At the ML-r2SCAN level, the interface between Ti and a-HfSiO4 (remark: a learned potential made the glass; this method failed a lab check) shows an effective work function of the metal on the dielectric of 3.9 eV.
At the ML-r2SCAN level, the interface between Mg3Ca and a-Al2O3, with 2 interfacial O atoms per nm² (remark: a learned potential made the glass; this method failed a lab check) shows an effective work function of the metal on the dielectric of 3.3 eV.